Machine-learning estimates, not calculations

Compound	Functional	Work of separation [J m-2]
cubic Sr3SnO(110) covered by cubic Mo3Ga(110)	ML-r2SCAN+rVV10	2.1